Surrogate-model predictions

Calculations on orthorhombic LaScO3(100) covered by tetragonal V3B2(201) with surrogate r²SCAN+rVV10 (remark: this method failed a lab check: work of separation) yield a work of separation of 2.49 J/m².

With surrogate r²SCAN+rVV10, we obtain for monoclinic As2Se3(010) covered by cubic YAg(110) (remark: this method failed a lab check: work of separation) a work of separation of 2.3 J/m².

Calculations on hexagonal Ho(0001) covered by tetragonal CoPt(001) with surrogate r²SCAN+rVV10 yield a work of separation of 4.66 J/m².

Calculations on tetragonal BiOI(001) covered by cubic Co(111) with surrogate r²SCAN+rVV10 (remark: this method failed a lab check: work of separation) yield a work of separation of 0.64 J/m².

Calculations on rhombohedral LaAlO3(10-14) covered by hexagonal SrPd5(10-10) with surrogate r²SCAN+rVV10 (remark: this method failed a lab check: work of separation) yield a work of separation of 1.39 J/m².

Calculations on tetragonal Ba3SiO5(001) covered by trigonal Ta2N(10-10) with surrogate r²SCAN+rVV10 (remark: this method failed a lab check: work of separation) yield a work of separation of 1.66 J/m².

Calculations on rhombohedral Ga2O3(10-11) covered by hexagonal Li3N(10-10) with surrogate r²SCAN+rVV10 yield a work of separation of 2.07 J/m².

Calculations on cubic MgTe2(100) covered by orthorhombic TiSi(110) with surrogate r²SCAN+rVV10 (remark: this method failed a lab check: work of separation) yield a work of separation of 1.12 J/m².

Calculations on cubic SnF3(111) covered by hexagonal Hf(0001) with surrogate r²SCAN+rVV10 (remark: this method failed a lab check: work of separation) yield a work of separation of 2.38 J/m².

With surrogate r²SCAN+rVV10, we obtain for P3121 BaZnO2(01-12) on I-42d MgSiAs2(101) a work of separation of 1.5 J/m².

Calculations on tetragonal K2UO4(001) covered by cubic DyH2(111) with surrogate r²SCAN+rVV10 (remark: this method failed a lab check: work of separation) yield a work of separation of 0.56 J/m².

With surrogate r²SCAN+rVV10, we obtain for P-3m1 CaCd2P2(0001) on Fm-3m PbS(111) a work of separation of 0.63 J/m².